# Surrogate-model predictions for known or invented materials (not calculations)

At the ML-r2SCAN with HSE06 band edges level, a vacancy on the P sublattice in MgSnAsP (I212121) (under the most favorable growth conditions for the defect) (remark: further charges may be stable) shows a formation energy with Fermi level at valence band top (charge -1) of 2.7 eV.
At the ML-r2SCAN with HSE06 band edges level, N replacing As in MgAs4 (P41212) (under the most favorable growth conditions for the defect) (remark: further charges may be stable) shows a formation energy with Fermi level at valence band top (charge -1) of 4.0 eV.
According to ML-r2SCAN with HSE06 band edges, F on Te's site in Ba2SrTeO6 (R-3) (in the growth that favours it most) (remark: further charges may be stable) has a formation energy with Fermi level at valence band top (charge -1) of 8.5 eV.
According to ML-r2SCAN with HSE06 band edges, W on Sb's site in AgGeSbO5 (C2/c) (in the growth that favours it most) (remark: further charges may be stable) has a formation energy with Fermi level at valence band top (charge -1) of 4.8 eV.
According to ML-r2SCAN with HSE06 band edges, Ba vacancy in BaSi2O5 (C2/m) (in the growth that favours it most) (remark: further charges may be stable) has a formation energy with Fermi level at valence band top (charge -1) of 5.1 eV.
According to ML-r2SCAN with HSE06 band edges, Al replacing Zr in MgZrN2 (R-3m) (under the most favorable growth conditions for the defect) (remark: further charges may be stable) has a formation energy with Fermi level at valence band top (charge -1) of 2.9 eV.
According to ML-r2SCAN with HSE06 band edges, interstitial H in Be2InSi2N5 (P63mc) (in the growth that favours it most) (remark: further charges may be stable) has a formation energy with Fermi level at valence band top (charge -1) of 4.4 eV.
At the ML-r2SCAN with HSE06 band edges level, C replacing As in Ga8As7Sb (F-43m) (under the most favorable growth conditions for the defect) (remark: further charges may be stable) shows a formation energy with Fermi level at valence band top (charge -1) of 2.0 eV.
At the ML-r2SCAN with HSE06 band edges level, Ga replacing Mg in Mg5(BO3)3F (Pnma) (under the most favorable growth conditions for the defect) (remark: further charges may be stable) shows a formation energy with Fermi level at valence band top (charge -1) of 7.6 eV.
At the ML-r2SCAN with HSE06 band edges level, the O self-interstitial in CoBO3 (P6322) (under the most favorable growth conditions for the defect) (remark: further charges may be stable) shows a formation energy with Fermi level at valence band top (charge -1) of 7.1 eV.
According to ML-r2SCAN with HSE06 band edges, F replacing S in ZrP2S6 (P42/m) (under the most favorable growth conditions for the defect) (remark: further charges may be stable) has a formation energy with Fermi level at valence band top (charge -1) of 2.9 eV.
According to ML-r2SCAN+rVV10 with HSE06 band edges, Pd replacing Mg in CdMgTe2 (R3m) (under the most favorable growth conditions for the defect) (remark: further charges may be stable) has a formation energy with Fermi level at valence band top (charge -1) of 2.5 eV.